formula; symmetry; functional; static dielectric constant
Cs8Rb6Na4Zn6O15; Pbcm; ML-r²SCAN and r²SCAN+rVV10; 11
pyrite PtN2; -; ML-DFT-r2SCAN; 17
Sc2RbF7; Cmmm, #65; ML-DFT-r2SCAN; 9
ZnHfN2; P21/c; ML-DFT-r2SCAN; 21
Tc2MgO8; C2/m, #12; ML-r²SCAN+U+rVV10 and HSE06; 5.8
SeO3; R-3c, #167; ML-DFT-HSE06; 21
Au2Sr4BaS8; C2, #5; ML-DFT-r2SCAN; 13
Bi4SnCa4; P2_12_12_1, #19; ML-r²SCAN and r²SCAN+rVV10; 23
PdCa2F6; Cmce, #64; ML-DFT-r2SCAN; 7
PbZn2SiN4; Pmn2_1, #31; ML-DFT-r2SCAN; 13
Sr2PdIrO6; C2/m; ML-r²SCAN and HSE06; 16
LiBeAlAs2; P-4m2; ML-HSEsol; 12
ScCuS2; Pnma, #62; ML-r²SCANh; 16
Ca3Si7Se3S4; P1, #1; ML-r²SCAN and r²SCAN+rVV10; 14
ZrIn2MgN4; I-42m, #121; ML-DFT-r2SCAN; 11
ZnCSi3O9; P-6c2, #188; ML-DFT-r2SCAN; 5.5